Machine-learning estimates, not calculations

| Crystal | Space group | System | Method | Remark | Result |
|---|---|---|---|---|---|
| m-HfO<sub>2</sub> | - | Nb<sub>Hf</sub>–Cu<sub>i</sub> complex | ML-hybrid DFT (HSE06) | shallow levels aren't counted | transition level above valence band (+3/+2) 2.08 eV |
| SiC | F-43m | diffusion of carbon-site potassium via carbon vacancies, 3C, q = +1 | ML-estimated hybrid DFT (HSE06) | - | migration barrier 5.17 eV |